Surrogate-model predictions

formula & space group & system & functional & pairing energy for (Ag_Hf-F_O)[−2] formed from Ag_Hf[−3] + F_O[+1] (positive = bound) [eV] \\
\hline
monoclinic HfO2 & P21/c & Ag on Hf's site next to F on O's site & ML-DFT-HSE06 & 1.38 \\